formula  space group  functional  result
SrSiF6(11-20) surface  R-3m  ML-r2SCAN+rVV10  specific surface energy 0.50 J/m2
La2Ti3Fe5  Pmmn  ML-r²SCAN  formation enthalpy 0.06 eV atom⁻¹